Properties predicted by machine learning for possibly hypothetical materials (not simulated directly).

When Ti4NbPd3 (P4/mmm, tetragonal) is calculated with ML-r²SCAN, the plasma frequency is 3.74 eV.